1. Lu6SeO12 (R-3): ML-HSE06 estimated VBM–CBM gap 3.52 eV